Q: What does ML-r²SCAN+rVV10 give for non-crystalline SiC0.493 (2.176 g/cc) (remark: a learned potential made the glass)?
A: The formation energy is 0.37 eV per atom.

Task: estimate the ML-DFT (r2SCAN) result for rhombohedral Hf4NH5 in No. 160.
Answer: formation energy per atom -0.76 eV per atom

Q: What does ML-DFT (r2SCAN) give for monoclinic Y2Cu2In in No. 8?
A: The room-temperature resistivity is 57 uOhm cm.

Task: estimate the ML-DFT (r2SCAN) result for Y8Sc4As3P9 in Cmmm.
Answer: α_V/3 at 300 K 9.9 ppm/°C

Q: What does ML-DFT (r2SCAN) give for orthorhombic Tm2MgAl3Pt9 in No. 38?
A: The room-temperature resistivity is 20.3 uOhm cm.

Q: What does ML-r²SCAN+rVV10 give for 1L-GeSe in contact with graphite?
A: The unrelaxed work of separation W_sep is 0.37 J m⁻².

Q: What does ML-DFT-LDA give for orthorhombic TaV2Ru10Pt3 in No. 55?
A: The K_0 is 329 GPa.

Task: estimate the ML-DFT (r2SCAN) result for a-Ir-Ni-P (42 at.% Ni and 9 at.% P, balance Ir) (remark: a learned potential made the glass).
Answer: material density 15.16 g cm⁻³

Q: What does ML-r²SCAN with HSE06's shift give for amorphous Sn38Al29Si19In14 oxide (remark: a learned potential made the glass; this method failed a lab check)?
A: The estimated Tauc-plot optical bandgap is 3.26 eV.

Q: What does ML-r²SCAN+rVV10 with HSE06 band edges give for the trirutile ZnSb2O6 (100)/tetragonal ZnSnP2 (110) heterointerface?
A: The band offset VBM(ZnSb2O6) − VBM(ZnSnP2) is -2.58 eV.

Task: estimate the ML-r²SCAN+rVV10 result for F-43m AlP(111)A on Pm-3m Ca3SnO(110) (remark: this method failed a lab check).
Answer: interface separation energy 1.34 J m⁻²

Task: estimate the ML-HSE06+SOC result for InAs/InAlAs (In fraction 0.4375), (001) orientation, at the in-plane lattice constant of In0.625Al0.375As (remark: this method failed a lab check).
Answer: band offset CBM(In0.4375Al0.5625As) − CBM(InAs) 0.76 eV